triclinic As4 Ba2 Ca6 Mg3 Te5 (space group #2); ML-hybrid DFT (HSE06); estimated band gap Eg 1.97 eV
triclinic Ge15 S1 Ta48 (space group #1); ML-hybrid DFT (HSE06); estimated band gap Eg 0.00 eV
crystalline Y₃TaN₄ on an a-Al₂O₃ substrate; ML-DFT (r2SCAN) (remark: a learned potential made the glass); unrelaxed work of adhesion 2.00 J/m²
monoclinic Cu1 P3 Si2 (space group #9), Mg_Cu defect; ML-hybrid DFT (HSE06) (remark: further charges may be stable); (0/+) CTL above the VBM 0.95 eV